Surrogate-model predictions for materials that may not exist (not first-principles results).

When F₆PdRb₂ (Fm3̄m) is calculated with ML-DFT-r2SCAN (remark: without LO-TO splitting), the top zone-centre optical mode is 593 cm-1.